Within ML-r²SCAN, V(N)⁰ in N4Ta4Zr (No. 87) (N-rich chemical potentials) is found to have a formation enthalpy of 2.97 eV.
V(N)⁰ in AuBiN2Ni6 (No. 160) (N-rich chemical potentials) was studied in ML-r²SCAN, where its formation enthalpy equals 0.48 eV.
V(N)⁰ in InN3W (No. 62) (N-rich chemical potentials) was studied in ML-r²SCAN, where its formation enthalpy equals 1.76 eV.
Within ML-r²SCAN+U, V(O)⁰ in Ba3Mn2O9Pt (No. 166) (O-rich chemical potentials) is found to have a formation enthalpy of 2.45 eV.
V(Co)⁰ in B3CoTi (No. 63) (Co-rich chemical potentials) was studied in ML-r²SCAN, where its formation enthalpy equals 2.00 eV.
Within ML-r²SCAN+rVV10, V(S)⁰ in BeKLiS2 (No. 119) (S-rich chemical potentials) is found to have a formation enthalpy of 4.82 eV.
V(O)⁰ in HfO6Ti2 (No. 141) (O-rich chemical potentials) was studied in ML-r²SCAN, where its formation enthalpy equals 5.23 eV.
Within ML-r²SCAN, V(Ca)⁰ in Ca3CuMg (No. 11) (Ca-rich chemical potentials) is found to have a formation enthalpy of 1.18 eV.
V(Sr)⁰ in CdS5Sr4 (No. 134) (Sr-rich chemical potentials) was studied in ML-r²SCAN, where its formation enthalpy equals 7.21 eV.
V(O)⁰ in Ag3BiO4 (No. 13) (O-rich chemical potentials) was studied in ML-r²SCAN+rVV10, where its formation enthalpy equals 1.01 eV.
Within ML-r²SCAN+rVV10, a neutral Ga vacancy in Ba2Ga3Si (Fmmm) (Ga-rich) is found to have a formation enthalpy of 1.86 eV.
V(Cu)⁰ in Au3Ba8Cu (No. 162) (Cu-rich chemical potentials) was studied in ML-r²SCAN, where its formation enthalpy equals -0.02 eV.